Estimated by a model fitted to DFT

At the estimated HSE06 level, the Y_Al substitutional defect and substitutional Sb on the Al site on neighbouring sites in α-Al2O3 (space group R-3c) shows a neutral binding energy of 0.25 eV. According to surrogate HSE06, a single Mo atom replacing Al in the first coordination shell of O substituting for N in wurtzite AlN has a binding energy with the Fermi level at mid-gap of -0.18 eV.